Rough figures, taken from calculations and perturbed at random.

For the binding energy (positive if they attract) (between neutral defects) of a Sc–Be defect pair (Sc_Ga–Be_Ga) in GaN (gallium mononitride), approximate HSE06 yields about 0.17 eV.
Here the binding energy (positive if they attract) (between neutral defects) for a Ti–C defect pair (Ti_Zr–C_O) in m-zirconium(IV) oxide is given by approximate HSE06 as about 0.83 eV.
The approximate HSE06 data give the binding energy (positive if they attract) (between neutral defects) for N on O's site next to Si on Y's site in cubic Y2O3 (Ia-3) as about 3.6 eV.
As for a vacancy–Ba defect pair (V_O–Ba_Hf) in monoclinic hafnium(IV) oxide (remark: the host may rearrange around Ba_Hf(0)), the binding energy (positive if they attract) (between neutral defects) with approximate HSE06 comes out at 6.85 eV.
Note on a Mo–Al defect pair (Mo_In–Al_In) in c-diindium trioxide: binding energy (positive if they attract) (between neutral defects) with approximate HSE06 is 0.1 eV.
The approximate HSE06 result for the binding energy (positive if they attract) (between neutral defects) of a vacancy–P defect pair (V_Hf–P_Si) in zircon-type hafnium(IV) silicate (remark: P_Si–v_Hf can rearrange into a lower defect) is 6.00 eV.
With approximate HSE06, the binding energy (positive if they attract) (between neutral defects) for a P–Be defect pair (P_In–Be_In) in InP (indium monophosphide) is 1.32 eV.
For the binding energy (positive if they attract) (between neutral defects) of a Na–Mg defect pair (Na_Zn–Mg_Zn) in ZnO (zinc monoxide) (remark: a level of Mg_Zn–Na_Zn(0) may be missing; a level of Na_Zn may be missing), approximate HSE06 yields about 0.37 eV.
The approximate HSE06 binding energy (positive if they attract) (between neutral defects) for a Zn–Cu defect pair (Zn_Ga–Cu_Ga) in GaAs (gallium monoarsenide) is 0.16 eV.
When a Sn–N defect pair (Sn_Ga–N_As) in GaAs (gallium monoarsenide) is treated with approximate HSE06, the binding energy (positive if they attract) (between neutral defects) is 0.40 eV.
We consider Hf on Zr's site next to a vacancy of O in monoclinic ZrO2 (P21/c), for which the approximate HSE06 binding energy (positive if they attract) (between neutral defects) is about -0.1 eV.
Approximate HSE06 puts the binding energy (positive if they attract) (between neutral defects) for a Ga–C defect pair (Ga_Al–C_Al) in corundum (aluminum(III) oxide) at -0.2 eV.
According to approximate HSE06, the binding energy (positive if they attract) (between neutral defects) for F on O's site next to Li on Mg's site in MgO (Fm-3m) equals 6.92 eV.
Here the binding energy (positive if they attract) (between neutral defects) for a vacancy–Ca defect pair (V_O–Ca_Ga) in beta-gallium sesquioxide is given by approximate HSE06 as about 2.18 eV.
